Estimates for ideal, clean interfaces

hexagonal Nb5N6(0001) with a cubic YPt3(111) overlayer by ML-estimated r2SCAN+rVV10 => ideal work of separation (W_sep) 2.7 J/m²
I-42m Cu2CdSiTe4(103) on R-3m AgScO2(0001) by ML-estimated r2SCAN+rVV10 => ideal work of separation (W_sep) 1.2 J/m²
P63/mmc Tc(0001) on I4/mmm TiH2(101) by ML-estimated r2SCAN+rVV10 => ideal work of separation (W_sep) 3.6 J/m²
cubic CaO(100) with a tetragonal NbAs(001) overlayer by ML-estimated r2SCAN+rVV10 (remark: this method failed a lab check: work of separation) => ideal work of separation (W_sep) 2.7 J/m²
β-BeO2H2(001) with a CaF2-type NiSi2(111) overlayer by ML-estimated r2SCAN+rVV10 (remark: this method failed a lab check: work of separation) => ideal work of separation (W_sep) 0.5 J/m²
ε-GaSe(0001) with a rhombohedral NaTmS2(0001) overlayer by ML-estimated r2SCAN+rVV10 => ideal work of separation (W_sep) 0.3 J/m²
hexagonal BeO(10-10) with an orthorhombic SrSn(010) overlayer by ML-estimated r2SCAN+rVV10 (remark: this method failed a lab check: work of separation) => ideal work of separation (W_sep) 0.6 J/m²
F-43m ZnSe(110) on I-42d ZnSnP2(110) by ML-estimated r2SCAN+rVV10 => ideal work of separation (W_sep) 1.4 J/m²
cubic RbI(100) with a cubic LaSn3(110) overlayer by ML-estimated r2SCAN+rVV10 (remark: this method failed a lab check: work of separation) => ideal work of separation (W_sep) 0.4 J/m²
cubic SrZrO3(110) with a rhombohedral RbTbS2(10-14) overlayer by ML-estimated r2SCAN+rVV10 => ideal work of separation (W_sep) 0.9 J/m²
Co(0001) on Ta-ended Ta2B(001) (CuAl2 structure) by ML-estimated r2SCAN+rVV10 (remark: this method has passed no lab check, and failed one on pairs that react) => separation work 5.1 J/m²
hexagonal WS2(0001) with an orthorhombic perovskite NdScO3(100) overlayer by ML-estimated r2SCAN+rVV10 => ideal work of separation (W_sep) 0.5 J/m²
Pm-3n V3Sn(100) on Fm-3m MgS(100) by ML-estimated r2SCAN+rVV10 (remark: this method failed a lab check: work of separation) => ideal work of separation (W_sep) 1.1 J/m²
tetragonal Pd4S(001) with a cubic ScPt3(100) overlayer by ML-estimated r2SCAN+rVV10 => ideal work of separation (W_sep) 3.8 J/m²
monoclinic Al2O3(100) with a rhombohedral Ni3Se2(10-11) overlayer by ML-estimated r2SCAN+rVV10 (remark: this method failed a lab check: work of separation) => ideal work of separation (W_sep) 0.4 J/m²
P63/mmc VP(10-10) on P-6m2 WN(10-12) by ML-estimated r2SCAN+rVV10 => ideal work of separation (W_sep) 3.6 J/m²